Estimates, from a fitted model

Worth remembering: PtGaNd₃ has an ML-estimated Young's modulus E of 53 gigapascals.
The ML-estimated modulus of elasticity of MgVMo is 178 GPa at ambient temperature.
The ML-estimated Young modulus of ScPd₂Ga₀.₉Ni₀.₁ is 81 GPa.
Key facts about V₂Ni₁₀Yb
• ML-estimated Young's modulus: 232 gigapascals